Machine-learning estimates, not calculations

* monoclinic HfO2 in P21/c, complex of In at a Hf site and K replacing a Hf atom: ML-predicted HSE06 (remark: shallow levels aren't counted) transition level above valence band (-1/-2) 1.28 eV